Surrogate-model predictions

formula & space group & case & theory & result \\
\hline
Si & - & Hf at a substitutional site complexed with B at a substitutional site & surrogate HSE06 & binding energy (positive means attraction) for B_Si (q = -1) + Hf_Si (q = 0) -> (B_Si–Hf_Si) (q = -1) 0.34 eV \\
bulk 2H-MoS2 & - & Ga hopping between interstitial positions, q = -1 & ML-predicted HSE06 & migration barrier 1.18 eV \\
polar orthorhombic HfO2 & - & O-vacancy-assisted migration of O-site N, q = +1 & ML-predicted r2SCAN & migration barrier 1.41 eV \\
3C-SiC & F-43m & F interstitial complexed with a substitutional Sn impurity at the Si site & ML-predicted HSE06 & binding energy (positive means attraction) for Sn_Si (q = 0) + F_i (q = -1) -> (Sn_Si–F_i) (q = -1) 0.18 eV \\
θ-Al2O3 & - & O-vacancy-assisted migration of O-site Se, q = +2 & ML-r2SCAN & migration barrier 2.63 eV \\
GeO2 & P3121 & Sb migration by the interstitial mechanism, α-quartz, charge +5 & estimated HSE06 & migration barrier 1.66 eV \\
ordered Hf0.5Zr0.5O2 & Pc & substitutional In impurity at the Zr site complexed with a substitutional As impurity at the Zr site, ordered alloy phase & ML-HSE06 & binding energy (positive means attraction) for As_Zr (q = -1) + In_Zr (q = -1) -> (As_Zr–In_Zr) (q = -2) 0.04 eV \\
alpha-quartz SiO2 & P3221 & F interstitial complexed with a substitutional P impurity at the O site & estimated HSE06 & binding energy (positive means attraction) for P_O (q = +3) + F_i (q = +1) -> (P_O–F_i) (q = +4) 3.98 eV \\